Crystal; Functional; Remark; n-type SBH [eV]
IrTe2/single-layer WSSe (Se side down) junction; ML-r2SCAN+rVV10 with HSE06 band edges; this method failed a lab check; 1.45
Cd(10-10)/single-layer SnS2 junction; ML-r2SCAN+rVV10 with HSE06 band edges; this method failed a lab check; 0.14
Pd(111)/single-layer Bi2Te3 junction; ML-r2SCAN+rVV10 with HSE06 band edges; this method failed a lab check; -0.41
monolayer MoSi2N4 on PtTe; ML-r2SCAN+rVV10 with HSE06 band edges; this method failed a lab check; 1.08
Sn(101)/single-layer h-BN junction; ML-r2SCAN+rVV10 with HSE06 band edges; this method failed a lab check; 2.82
Td-MoTe2/single-layer SnSe junction; ML-r2SCAN+rVV10 with HSE06 band edges; this method failed a lab check; 1.36
ZrTe2/single-layer ZrSe2 junction; ML-r2SCAN+rVV10 with HSE06 band edges; this method failed a lab check; 0.26
WSi2(110)/single-layer α-In2Se3 (octahedral In down) junction; ML-r2SCAN+rVV10 with HSE06 band edges; this method failed a lab check; -0.48